Li4BeSiO2N2 in Pmmn | ML-HSE06 | optical permittivity ε_opt 3.28